Approximate values from a learned model for possibly hypothetical materials (not calculations):

Calculations on CsK2SrI2Cl7 (P-1, #2) with ML-HSE06 with spin-orbit coupling yield a predicted band gap of 3.3 eV.
With ML-evGW0, we obtain for Y6Mn5Cu6S18 (P2_1/c, #14) a predicted band gap of 1.8 eV.